At the ML-r2SCAN with HSE06 band edges level, Se vacancy in Bi2SeS2 (Pnma) (remark: further charges may be stable) shows a transition level ε(1-/0) measured from the VBM of 1.41 eV. At the ML-HSE06 level, selenium-site antimony in In2SrSe4 (No. 70) (remark: further charges may be stable) shows a transition level ε(1-/0) measured from the VBM of 1.36 eV. At the ML-r2SCAN+rVV10 with HSE06 band edges level, the arsenic self-interstitial in Mn2MgAs2 (No. 164) (remark: further charges may be stable) shows a transition level ε(1-/0) measured from the VBM of 0.52 eV. According to ML-HSE06, a missing silver atom in VAg2O3F (No. 15) (remark: further charges may be stable) has a transition level ε(1-/0) measured from the VBM of 0.42 eV.